Machine-learning estimates, not calculations

| Compound | Method | Remark | Ideal work of separation [J/m^2] |
|---|---|---|---|
| Mo(110) on TiAl-ended Ti3AlN(111) (antiperovskite structure) | ML-r2SCAN+rVV10 | this method has passed no lab check, and failed one on pairs that react | 5.2 |
| Ti3Al(10-10)/NaCl(100) stack | ML-r2SCAN+rVV10 | this method failed a lab check: work of separation | 0.5 |